# Values estimated by a neural network for known or invented materials (not calculations)

With ML-r2SCAN+rVV10 with HSE06 band edges, we obtain for R-3 CrGeTe3(0001) on Fm-3m RbF(100) a valence band discontinuity ΔE_v (positive if higher in CrGeTe3) of 2.4 eV.
With ML-r2SCAN+rVV10, we obtain for Im-3m Mo(110) on P42/mnm SnO2(100) (remark: this method failed a lab check) an interfacial work of separation of 3.7 J/m².
Calculations on As35Ge12Se4Si8Te41 glass with ML-r2SCAN+D3 (remark: a learned potential made the glass) yield a predicted band gap (tail states excluded) of 1.1 eV.
Calculations on orthorhombic SeBr2 (selenium(II) bromide) (P2_12_12_1) with ML-r2SCAN+D4 yield a compression modulus of 9 GPa.
With ML-r2SCAN+rVV10, we obtain for tetragonal Ba8Si2Sn9P20 (I-42m) a predicted E_g of 1.1 eV.
Calculations on B-H-N glass (30 at.% H and 20 at.% N, balance B, 1.855 g/cm3) with ML-r2SCAN+rVV10 (remark: a learned potential made the glass) yield an elastic modulus of 140 GPa.
Calculations on PaZnNi2 (I4/mmm) with ML-DFT-r2SCAN yield a G-modulus of 35 GPa.
Calculations on monoclinic Au2Ag4Pd3 (C2/m) with ML-DFT-r2SCAN yield a predicted E_g of 0.0 eV.
With ML-DFT-HSE06, we obtain for amorphous Se75Y25 oxynitride with 36% N (remark: a learned potential made the glass) a predicted electronic gap counting tail states of 3.4 eV.
With ML-r2SCAN+rVV10, we obtain for Mn3AuIn2Ga2Te8 (P-4) a r2SCAN-BTE orientationally averaged lattice thermal conductivity at 300 K in the isotopically pure limit of 0.8 W/mK.
With ML-r2SCAN+U, we obtain for monoclinic WTl2NaF6 (C2/m) an effective hole mass of 14 m_e.
With ML-DFT-r2SCAN, we obtain for Co3Au2 (I4/mmm) a G-modulus of 51 GPa.
With ML-DFT-r2SCAN, we obtain for the (11-20) surface plane of rhombohedral Mg7SnB6O18 (R-3) an IP of 5.6 eV.
Calculations on monoclinic Fe4GaBeTi8B19 (P2_1/c) with ML-DFT-r2SCAN yield a predicted E_g of 0.0 eV.
Calculations on the (010) surface plane of monoclinic Zr2Se3 (Cc) with ML-DFT-r2SCAN yield a work function φ of 4.4 eV.
Calculations on the (210) surface plane of cubic Ti4AlS8 (F-43m) with ML-DFT-r2SCAN yield an IP of 5.2 eV.
Calculations on tetragonal Pd3MnZn4 (P4/mmm) with ML-DFT-r2SCAN yield an E_form of -0.4 eV/atom.
Calculations on monoclinic Zr3TiP9Ru5 (Pm) with ML-r2SCAN+rVV10 yield a predicted E_g of 0.0 eV.
Calculations on monoclinic SrB2F8 (C2/m) with ML-r2SCAN0 (remark: without LO-TO splitting) yield a highest optical phonon frequency at Γ of 1165 1/cm.
With ML-r2SCAN+rVV10, we obtain for bilayer MnCl2 (remark: this method failed a lab check) a work of adhesion of 0.19 J/m².
With ML-r2SCAN with hybrid band edges, we obtain for amorphous Nb0.6Si0.4Po2.3 on GaN (remark: a learned potential made the glass; this method failed a lab check) a ΔE_c (Nb0.6Si0.4Po2.3 relative to GaN) of 0.7 eV.
Calculations on La0.78Al0.22O1.5 glass with ML-DFT-r2SCAN (remark: a learned potential made the glass) yield an ε_s of 23.
With ML-DFT-r2SCAN, we obtain for cubic InPd6Mn (Fm-3m) a compression modulus of 161 GPa.
With ML-HSE06 on a learned potential's paths, we obtain for vacancy-mediated Zn self-diffusion in orthorhombic ZnBa2P2 (Ibam) (ion charge: 2, path: the easiest) a diffusion barrier of 1.5 eV.